formula	functional	valence offset (film less substrate) [eV]
tetragonal Ga2AsP (100) [zincblende (110)]/orthorhombic perovskite NaMgF3 (101) stack	ML-r2SCAN+rVV10 with HSE06 band edges	5.62